# Neural-network predictions

AuCu in contact with CdZnTe2(001)
functional: ML-r2SCAN with HSE06 band edges
remark: this method failed a lab check
n-SBH: 0.69 eV

NbAu2 in contact with ZnS(110)
functional: ML-r2SCAN with HSE06 band edges
remark: this method failed a lab check
n-SBH: 1.50 eV

RuO2 in contact with Si(100), with In segregation
functional: ML-r2SCAN with HSE06 band edges
remark: this method failed a lab check
n-SBH: 0.55 eV

ScCu in contact with Ge(100)
functional: ML-r2SCAN with HSE06 band edges
remark: this method failed a lab check
n-SBH: 0.23 eV

ScAg4 in contact with ZnTe(001)
functional: ML-r2SCAN with HSE06 band edges
remark: this method failed a lab check
n-SBH: 0.86 eV

TiCu in contact with BP(001)
functional: ML-r2SCAN with HSE06 band edges
remark: this method failed a lab check
n-SBH: 0.85 eV

ErAu in contact with AlN(0001)
functional: ML-r2SCAN with HSE06 band edges
remark: this method failed a lab check; 4f levels left out
n-SBH: 2.71 eV

NbGa3 in contact with Si(100)
functional: ML-r2SCAN with HSE06 band edges
remark: this method failed a lab check
n-SBH: 0.41 eV

WRh3 on InAs(001)
functional: ML-r2SCAN with HSE06 band edges
remark: this method failed a lab check
n-SBH: -0.26 eV

Ir2P in contact with Ge(100)
functional: ML-r2SCAN with HSE06 band edges
remark: this method failed a lab check
n-SBH: 0.56 eV

MgCu2 on AlN(000-1)
functional: ML-r2SCAN with HSE06 band edges
remark: this method failed a lab check
n-SBH: 2.35 eV

WSi2 on ZnO(0001)
functional: ML-r2SCAN with HSE06 band edges
remark: this method failed a lab check
n-SBH: -0.57 eV

Mo5Si3 in contact with c-BN(001)
functional: ML-r2SCAN with HSE06 band edges
remark: this method failed a lab check
n-SBH: 3.16 eV

V3Pt in contact with 4H-SiC(000-1)
functional: ML-r2SCAN with HSE06 band edges
remark: this method failed a lab check
n-SBH: 1.24 eV

TiIr in contact with AlN(0001)
functional: ML-r2SCAN with HSE06 band edges
remark: this method failed a lab check
n-SBH: 2.88 eV

ZrOs2 in contact with SiGe(110)
functional: ML-r2SCAN with HSE06 band edges
remark: this method failed a lab check
n-SBH: 0.55 eV

BaSi on H-terminated diamond(111)
functional: ML-r2SCAN with HSE06 band edges
remark: this method failed a lab check
n-SBH: 3.03 eV

Y3Si5 in contact with c-BN(001)
functional: ML-r2SCAN with HSE06 band edges
remark: this method failed a lab check
n-SBH: 3.31 eV

RhGa in contact with AlGaN2(000-1)
functional: ML-r2SCAN with HSE06 band edges
remark: this method failed a lab check
n-SBH: 2.26 eV

Rh2Si on H-terminated diamond(001)
functional: ML-r2SCAN with HSE06 band edges
remark: this method failed a lab check
n-SBH: 4.91 eV

Ta5Si3 in contact with F-terminated diamond(100)
functional: ML-r2SCAN with HSE06 band edges
remark: this method failed a lab check
n-SBH: 1.11 eV

IrGe on SiGe(110)
functional: ML-r2SCAN with HSE06 band edges
remark: this method failed a lab check
n-SBH: 0.84 eV

HfSn in contact with c-BN(001)
functional: ML-r2SCAN with HSE06 band edges
remark: this method failed a lab check
n-SBH: 3.09 eV

Mo3Si in contact with InAlAs2(001)
functional: ML-r2SCAN with HSE06 band edges
remark: this method failed a lab check
n-SBH: 0.57 eV